{"formula": "amorphous In10Se90", "xc": "ML-r2SCAN with HSE06's shift", "remark": "a learned potential made the glass; this method failed a lab check", "estimated Tauc gap [eV]": 1.30}